* trigonal YTb7Ge2Te4 [#164]: ML-r2SCAN+rVV10 E_f -1.3 eV/atom